Learned estimates of DFT results.

When α-In2Se3 monolayer (octahedral In down)/TiN(100) is calculated with ML-r2SCAN+rVV10 with HSE06 band edges (remark: this method failed a lab check), the electron barrier height is -0.55 eV.
When Nb6W (R-3, rhombohedral) is calculated with ML-DFT (r2SCAN), the ħω_p is 7.51 eV.
When La5PS4 (I4/mmm, tetragonal) is calculated with ML-r2SCAN+rVV10, the ħω_p is 4.83 eV.
We ran ML-r2SCAN+rVV10 on amorphous La67Ga25Al8 oxide (remark: a learned potential made the glass) and found that its modulus of elasticity is 83 GPa.
We ran ML-DFT (r2SCAN) on a neutral O vacancy in Ba3Bi2O5Cl2 (I4/mmm, tetragonal) (oxygen-rich environment) and found that its E_f is 3.56 eV.
When Ca23CdSi8O40 (P4, tetragonal) is calculated with ML-DFT (r2SCAN), the bulk modulus B0 is 107 GPa.
We ran ML-DFT (r2SCAN) on amorphous In60Ga23Zn17 oxide (remark: a learned potential made the glass) and found that its static relative permittivity is 14.8.
When Y2Cu2Zn (Immm, orthorhombic) is calculated with ML-r2SCAN+rVV10, the rigidity modulus is 25.0 GPa.
We ran ML-r2SCAN+rVV10 on amorphous Co59Al27Si14 oxide (remark: a learned potential made the glass) and found that its modulus of elasticity is 108 GPa.
We ran ML-DFT (r2SCAN) on Ti2Te3Se (P4mm) and found that its estimated VBM–CBM gap is 0.00 eV.
We ran ML-r2SCAN+rVV10 with HSE06 band edges on a film of orthorhombic AuSn4(010) on rhombohedral CaSnF6(01-12) (remark: this method failed a lab check) and found that its electron barrier height is 1.05 eV.
When a-Ga4Ge19Si8Te69 is calculated with an ML model of a learned potential, the mass density (ρ) is 5.05 g/cc.
When a film of face-centered cubic Al(100) on hexagonal MnTe(0001) is calculated with ML-r2SCAN+rVV10 with HSE06 band edges (remark: this method failed a lab check), the electron barrier height is 0.73 eV.
When Al0.6875In0.3125N/AlN, coherently strained to (0001)-oriented In0.1875Ga0.8125N is calculated with ML-HSE06 with spin–orbit coupling (remark: this method failed a lab check), the valence band offset Ev(In0.3125Al0.6875N) − Ev(AlN) is 0.25 eV.
When Cs3VTe3S (Pnma, orthorhombic) is calculated with ML-hybrid DFT (HSE06), the estimated VBM–CBM gap is 1.77 eV.
We ran ML-DFT (r2SCAN) on Ni3CuZn4 (Pmm2, orthorhombic) and found that its orientation-averaged linear expansion coefficient α(300 K) is 14.6 ppm/K.
We ran ML-DFT (r2SCAN) on Sc5Au2Sb (I4/mcm, tetragonal) and found that its estimated VBM–CBM gap is 0.00 eV.
We ran ML-HSE06 with spin–orbit coupling on Al0.25In0.75As/Al0.125In0.875P, coherently strained to (001)-oriented InAs (remark: this method failed a lab check) and found that its conduction band offset Ec(In0.875Al0.125P) − Ec(In0.75Al0.25As) is 0.29 eV.
We ran ML-r2SCAN+rVV10 on a film of cubic spinel ZnAl2S4(110) on cubic SiGe(110) (remark: this method failed a lab check) and found that its interfacial work of separation is 1.02 J m-2.
We ran ML-DFT (r2SCAN) on TiVB4 (Immm, orthorhombic) and found that its rigidity modulus is 249 GPa.
We ran ML-DFT (r2SCAN) on La6Al2O (Fm-3m, cubic) (remark: without LO-TO splitting) and found that its highest phonon wavenumber at q = 0 (without LO–TO splitting) is 293 cm⁻¹.
We ran ML-r2SCAN+rVV10 on CoAl(110) deposited on La-terminated La2SiO5(010) (X1 oxyorthosilicate type) (remark: this method failed a lab check) and found that its interfacial work of separation is 1.03 J m-2.
When a (1 1 1) slab of CePtSn2 (Cmcm, orthorhombic) is calculated with ML-DFT (r2SCAN), the WF is 3.90 eV.
We ran ML-DFT (r2SCAN) on Er3U3VCo3Sb8 (I4/mmm) (remark: 4f levels left out) and found that its estimated VBM–CBM gap is 0.00 eV.
We ran ML-r2SCAN+U on K2Zr2FeBi2O10 (Cm, monoclinic) and found that its rigidity modulus is 44.4 GPa.
When the (Se_Si + Si_Se) defect complex in Ge3SiO4Se4 (P-4, tetragonal) (charge: 0) is calculated with ML-DFT (r2SCAN), the swap energy ΔE_swap for two nearby atoms is 7.24 eV.
We ran ML-r2SCAN+rVV10 with HSE06 band edges on Fm-3m CdF2(111) on Fd-3m Ge(111) and found that its valence band offset Ev(CdF2) − Ev(Ge) is -4.63 eV.
We ran ML-r2SCAN+U+rVV10 on a (1 0 2) slab of BeGa2O4 (Pnma, orthorhombic) and found that its ionization energy is 7.05 eV.
When a-Si0.88B0.08Y0.04O1.94 is calculated with ML-r2SCAN+rVV10 (remark: a learned potential made the glass), the formation energy relative to the pure elements is -2.97 eV/atom.
We ran ML-HSE06, on the structure from r2SCAN+U+rVV10 on Zn3Al4Ta6O24 (P-1, triclinic) and found that its high-frequency relative permittivity is 4.16.
When amorphous Ge41Ga25Se10Zr24 is calculated with ML-r2SCAN with HSE06's shift (remark: a learned potential made the glass; this method failed a lab check), the estimated Tauc gap is 1.58 eV.
We ran ML-DFT (r2SCAN) on Li6SbTe2 (P-3m1, trigonal) and found that its bulk modulus B0 is 27.9 GPa.